At the ML-DFT (r2SCAN) level, crystalline Ru3Ta in contact with a-ZrO2, with 7 interfacial O atoms per nm² (remark: a learned potential made the glass; this method failed a lab check) shows a Φm,eff of 4.67 eV.
At the ML-DFT (r2SCAN) level, crystalline IrTa on amorphous HfO2 (remark: a learned potential made the glass; this method failed a lab check) shows a Φm,eff of 4.16 eV.
At the ML-DFT (r2SCAN) level, V3Al on amorphous ZrO2 (remark: a learned potential made the glass; this method failed a lab check) shows a Φm,eff of 3.90 eV.
At the ML-DFT (r2SCAN) level, crystalline Zr3AlC4 in contact with a-HfSiO4 (remark: a learned potential made the glass; this method failed a lab check) shows a Φm,eff of 3.85 eV.
At the ML-DFT (r2SCAN) level, AlCr in contact with a-ZrO2 (remark: a learned potential made the glass; this method failed a lab check) shows a Φm,eff of 3.65 eV.
According to ML-DFT (r2SCAN), IrRh on amorphous HfSiO4 (remark: a learned potential made the glass; this method failed a lab check) has a Φm,eff of 5.04 eV.
At the ML-DFT (r2SCAN) level, crystalline Pt3Nb in contact with a-HfO2 (remark: a learned potential made the glass; this method failed a lab check) shows a Φm,eff of 4.68 eV.
At the ML-DFT (r2SCAN) level, MoRu in contact with a-ZrO2, with 2 interfacial O atoms per nm² (remark: a learned potential made the glass; this method failed a lab check) shows a Φm,eff of 4.28 eV.
At the ML-DFT (r2SCAN) level, Al3Si in contact with a-HfO2, with 7 interfacial O atoms per nm² (remark: a learned potential made the glass; this method failed a lab check) shows a Φm,eff of 3.52 eV.
At the ML-DFT (r2SCAN) level, crystalline Zr3AlN4 on amorphous ZrO2 with 7 O/nm² between them (remark: a learned potential made the glass; this method failed a lab check) shows a Φm,eff of 4.15 eV.
According to ML-DFT (r2SCAN), Cr3Ta in contact with a-Al2O3 (remark: a learned potential made the glass; this method failed a lab check) has a Φm,eff of 3.98 eV.
According to ML-DFT (r2SCAN), Nb3Be in contact with a-SiO2 (remark: a learned potential made the glass; this method failed a lab check) has a Φm,eff of 3.99 eV.
According to ML-DFT (r2SCAN), AlPb on amorphous Al2O3 with 2 O/nm² between them (remark: a learned potential made the glass; this method failed a lab check) has a Φm,eff of 3.88 eV.
According to ML-DFT (r2SCAN), Al3Ca in contact with a-Al2O3, with 2 interfacial O atoms per nm² (remark: a learned potential made the glass; this method failed a lab check) has a Φm,eff of 3.39 eV.
According to ML-DFT (r2SCAN), FeTi in contact with a-SiO2 (remark: a learned potential made the glass; this method failed a lab check) has a Φm,eff of 3.67 eV.
According to ML-DFT (r2SCAN), W3Ir on amorphous ZrO2 (remark: a learned potential made the glass; this method failed a lab check) has a Φm,eff of 4.16 eV.
At the ML-DFT (r2SCAN) level, Ta3Bi in contact with a-HfSiO4 (remark: a learned potential made the glass; this method failed a lab check) shows a Φm,eff of 4.40 eV.
According to ML-DFT (r2SCAN), Pt3Pb in contact with a-Al2O3 (remark: a learned potential made the glass; this method failed a lab check) has a Φm,eff of 4.70 eV.
At the ML-DFT (r2SCAN) level, Au3Hf in contact with a-Al2O3 (remark: a learned potential made the glass; this method failed a lab check) shows a Φm,eff of 4.31 eV.
At the ML-DFT (r2SCAN) level, largely disordered AlLu in contact with a-Al2O3, with 2 interfacial O atoms per nm² (remark: a learned potential made the glass; this method failed a lab check) shows a Φm,eff of 3.23 eV.
At the ML-DFT (r2SCAN) level, crystalline Hf3TiN4 in contact with a-HfO2, with 4.5 interfacial O atoms per nm² (remark: a learned potential made the glass; this method failed a lab check) shows a Φm,eff of 4.09 eV.
At the ML-DFT (r2SCAN) level, crystalline Ta3ZrN4 in contact with a-Al2O3, with 4.5 interfacial O atoms per nm² (remark: a learned potential made the glass; this method failed a lab check) shows a Φm,eff of 4.78 eV.
At the ML-DFT (r2SCAN) level, Mg3Cr in contact with a-Al2O3 (remark: a learned potential made the glass; this method failed a lab check) shows a Φm,eff of 3.40 eV.
At the ML-DFT (r2SCAN) level, largely disordered ZrPb on amorphous ZrO2 with 2 O/nm² between them (remark: a learned potential made the glass; this method failed a lab check) shows a Φm,eff of 3.58 eV.
At the ML-DFT (r2SCAN) level, V3Ca in contact with a-HfSiO4, with 7 interfacial O atoms per nm² (remark: a learned potential made the glass; this method failed a lab check) shows a Φm,eff of 3.68 eV.
At the ML-DFT (r2SCAN) level, LaNb in contact with a-ZrO2 (remark: a learned potential made the glass; this method failed a lab check) shows a Φm,eff of 3.57 eV.
According to ML-DFT (r2SCAN), ReRh in contact with a-SiO2 (remark: a learned potential made the glass; this method failed a lab check) has a Φm,eff of 4.47 eV.
According to ML-DFT (r2SCAN), Ru3Cr in contact with a-ZrO2 (remark: a learned potential made the glass; this method failed a lab check) has a Φm,eff of 4.35 eV.
According to ML-DFT (r2SCAN), LuAl in contact with a-SiO2 (remark: a learned potential made the glass; this method failed a lab check) has a Φm,eff of 3.45 eV.
At the ML-DFT (r2SCAN) level, Zr3Be in contact with a-ZrO2 (remark: a learned potential made the glass; this method failed a lab check) shows a Φm,eff of 3.71 eV.
According to ML-DFT (r2SCAN), crystalline Nb3In in contact with a-Al2O3 (remark: a learned potential made the glass; this method failed a lab check) has a Φm,eff of 3.97 eV.
At the ML-DFT (r2SCAN) level, CaIr in contact with a-HfO2, with 4.5 interfacial O atoms per nm² (remark: a learned potential made the glass; this method failed a lab check) shows a Φm,eff of 3.63 eV.